Estimates for ideal, clean interfaces

Within surrogate r2SCAN+rVV10, face-centered cubic Pt(110) deposited on orthorhombic PtSi(101) is found to have a work of separation per unit area of 4.11 J/m^2.
Within surrogate r2SCAN+rVV10, orthorhombic NiGe(001) deposited on orthorhombic CdP₂(010) (remark: this method failed a lab check: work of separation) is found to have a work of separation per unit area of 1.62 J/m^2.